Machine-learning estimates, not calculations

- monoclinic ZrO2 (P21/c), P on O's site next to a vacancy of Zr: ML-HSE06 (remark: shallow levels aren't counted) (+5/+3) CTL below the CBM 3.67 eV